# Predictions of a model fitted to DFT for materials that may not exist (not simulated directly)

crystal & symmetry & system & method & remark & result \\
\hline
a-Nb₀.₇Mg₀.₃O₂.₀₅/GaAs & - & - & ML-r²SCAN with hybrid band edges & a learned potential made the glass; this method failed a lab check & electron barrier height 0.9 eV \\
Nb₃V₃B₈ (niobium vanadium boride) & C2/m & - & ML-r²SCAN & - & plasma frequency 4.3 eV \\
Zr₄NiGa intermetallic & P4/mcc & - & ML-r²SCAN & - & plasma frequency 2.7 eV \\
Mg₃In₁₃ intermetallic & Amm2 & (111) surface plane & ML-r²SCAN & - & work function Φ 3.9 eV \\
La₃YO₆ (lanthanum yttrium oxide) & Cm & (010) surface plane, from the bulk band edges & ML-HSE06 & - & valence band maximum below the vacuum level 5.1 eV \\
a-ZnO–GeO₂ (85 mol% ZnO, 15 mol% GeO₂) & - & - & ML-r²SCAN+rVV10 & a learned potential made the glass & energy of formation from the elements -1.6 eV/atom \\
a-Ge₀.₈Ho₀.₂O₁.₉/4H-SiC & - & - & ML-r²SCAN with hybrid band edges & a learned potential made the glass; this method failed a lab check; 4f levels left out & electron barrier height 0.0 eV \\
Ti2VTe4 & C2/m & - & ML-r²SCAN+rVV10 & - & elastic shear modulus 38 GPa \\
KNbO3/La0.5Bi0.5Al0.5Ga0.5O3 on SrTiO3(001) & - & - & an ML model of a dielectric-dependent hybrid with spin–orbit coupling & this method failed a lab check & VBM of KNbO₃ relative to La₀.₅Bi₀.₅Al₀.₅Ga₀.₅O₃ -0.5 eV \\
Ge₄N₄Ta & I4/m & (001) surface plane & ML-LDA & - & work function Φ 4.4 eV \\
In₂AsP(001) with a Ta₅Sb₄ overlayer & - & - & ML-r²SCAN & - & γ_int 0.8 J/m2 \\
Fe2Ni3Al & P-3m1 & (11-20) surface & an ML model of the study of adsorption in HSE06 (starting from r²SCAN+rVV10's structures) & - & O adsorption energy (HSE06) -0.6 eV \\